ML-r2SCAN predicts that Ta2Ru4SbIn (P-3m1) has a cohesive energy (E_coh) of 6.03 eV atom⁻¹.

ML-r2SCAN predicts that HfCrIr2 (P4/mmm, tetragonal) has a cohesive energy (E_coh) of 6.77 eV atom⁻¹.